Task: estimate the ML-r²SCAN result for Sr2Be3P7N15 (P-1).
Answer: lattice vibrational free energy at 200 K 106 meV atom⁻¹

Task: estimate the ML-r²SCAN result for Bi13ZnAmPO21 (#129).
Answer: lattice vibrational free energy at 200 K 29 meV atom⁻¹